Machine-learning estimates, not calculations

At the ML-HSE06 level, Te_O-I_O in monoclinic hafnium dioxide in P2_1/c, No. 14 (remark: shallow levels aren't counted) shows an ε(5+/7+) − E_v of 0.65 eV.
According to ML-estimated HSE06, Sc_C-Cl_C in 4H-carborundum (remark: shallow levels aren't counted) has an ε(+/2+) − E_v of 2.21 eV.
According to estimated HSE06, Mn_i-Hf_Al in θ-aluminium oxide in C2/m, No. 12 (remark: shallow levels aren't counted) has an ε(0/+) − E_v of 5.15 eV.
According to estimated r2SCAN, C migration by the interstitial mechanism in SnO2 in P42/mnm (rutile, charge +2) has a migration barrier of 1.17 eV.
At the surrogate HSE06 level, As on Si's site next to interstitial Co in diamond cubic Si in Fd-3m (remark: shallow levels aren't counted) shows an E_c − ε(0/+) of 0.29 eV.
At the ML-estimated HSE06 level, Fe_i-v_N in wurtzite aluminium nitride shows a complex binding energy for v_N²⁺ + Fe_i²⁺ -> (v_N-Fe_i)⁴⁺ (> 0 is attractive) of -1.21 eV.
At the ML-predicted HSE06 level, Ga on O's site next to N on O's site in Cu2O in Pn-3m shows a complex binding energy for Ga_O⁺ + N_O⁻ -> (Ga_O-N_O)⁰ (> 0 is attractive) of 1.02 eV.